Estimates, from a fitted model

# ML-estimated bandgap [electron volts]; ML-estimated thermal conductivity [W/(m K)]; ML-estimated energy of formation [eV/atom]
CsHoBeTe3 is 1.9, 0.99, -1.20
Pt<sub>0.92</sub>Ru<sub>0.08</sub>O<sub>2</sub> is 1.2, 26.7, -0.64
Mo<sub>0.88</sub>Ta<sub>0.12</sub>Se<sub>2</sub> is 1.3, 12.9, -0.78
hexagonal Al<sub>0.29</sub>Ga<sub>0.71</sub>N (P6<sub>3</sub>mc) is 4.0, 34.8, -1.00
Ge<sub>0.5</sub>Pb<sub>0.5</sub>Se is 0.79, 0.69, -0.41
CrGaO3 is 3.1, 6.8, -2.31
NbFe<sub>0.83</sub>Ni<sub>0.17</sub>O<sub>3</sub> is 1.1, 2.51, -2.33
Bi<sub>2</sub>Ag<sub>2</sub>Al<sub>2</sub>Se<sub>3</sub>Cl<sub>8</sub> is 2.0, 0.397, -1.05
Sb0.95Cr0.05TlS2 is 1.5, 0.76, -0.35
CrMnCs<sub>3</sub>O<sub>8</sub> is 1.4, 1.11, -1.84
PH2I3O11 is 3.7, 1.04, -0.79
TlSb<sub>2</sub>BiS<sub>7</sub> is 1.4, 0.70, -0.27
Tl<sub>2</sub>Ni<sub>2</sub>Mo<sub>3</sub>Se<sub>12</sub> is 0.8, 1.19, -0.40
Na3ScI6 is 2.9, 0.68, -1.43
CeKS<sub>4</sub> is 2.1, 1.61, -1.54
CaY<sub>2</sub>Nb<sub>4</sub>O<sub>14</sub> is 4.1, 1.97, -3.27